Approximate values from a learned model for possibly hypothetical materials (not simulated directly)

We ran ML-r2SCAN+rVV10 with HSE06 band edges on single-layer WSSe (Se side down) in contact with Al (110) (remark: this method failed a lab check) and found that its electron barrier is 0.69 eV. When single-layer BiOI in contact with Cu3Au (111) is calculated with ML-r2SCAN+rVV10 with HSE06 band edges (remark: this method failed a lab check), the electron barrier is -0.45 eV. When single-layer MoSSe (S side down) in contact with In (001) is calculated with ML-r2SCAN+rVV10 with HSE06 band edges (remark: this method failed a lab check), the electron barrier is 0.26 eV. We ran ML-r2SCAN+rVV10 with HSE06 band edges on single-layer MoSSe (S side down) in contact with NbSe2 (remark: this method failed a lab check) and found that its electron barrier is 1.18 eV. We ran ML-r2SCAN+rVV10 with HSE06 band edges on single-layer Bi2Te3 in contact with 1T-TaSe2 (remark: this method failed a lab check) and found that its electron barrier is -0.08 eV. We ran ML-r2SCAN+rVV10 with HSE06 band edges on single-layer MoSi2N4 in contact with Pt (111) (remark: this method failed a lab check) and found that its electron barrier is 1.39 eV. When single-layer Bi2Se3 in contact with Ti (10-11) is calculated with ML-r2SCAN+rVV10 with HSE06 band edges (remark: this method failed a lab check), the electron barrier is -0.48 eV. We ran ML-r2SCAN+rVV10 with HSE06 band edges on single-layer α-In2Se3 (octahedral In down) in contact with Co (0001) (remark: this method failed a lab check) and found that its electron barrier is -0.31 eV. When single-layer WS2 in contact with Cr (110) is calculated with ML-r2SCAN+rVV10 with HSE06 band edges (remark: this method failed a lab check), the electron barrier is 0.83 eV. When single-layer MoSi2N4 in contact with Sc (0001) is calculated with ML-r2SCAN+rVV10 with HSE06 band edges (remark: this method failed a lab check), the electron barrier is -0.17 eV. When single-layer α-In2Se3 (octahedral In down) in contact with PdBi2 is calculated with ML-r2SCAN+rVV10 with HSE06 band edges (remark: this method failed a lab check), the electron barrier is -0.50 eV. When single-layer PtS2 in contact with Sn (100) is calculated with ML-r2SCAN+rVV10 with HSE06 band edges (remark: this method failed a lab check), the electron barrier is 0.75 eV. When single-layer ZrSe3 in contact with PdTe2 is calculated with ML-r2SCAN+rVV10 with HSE06 band edges (remark: this method failed a lab check), the electron barrier is 0.41 eV. We ran ML-r2SCAN+rVV10 with HSE06 band edges on single-layer ZrSe2 in contact with ZrN (100) (remark: this method failed a lab check) and found that its electron barrier is 0.18 eV. When single-layer SnS2 in contact with PdBi2 is calculated with ML-r2SCAN+rVV10 with HSE06 band edges (remark: this method failed a lab check), the electron barrier is 0.17 eV. We ran ML-r2SCAN+rVV10 with HSE06 band edges on monolayer BiOCl on HfTe2 (remark: this method failed a lab check) and found that its electron barrier is 0.19 eV.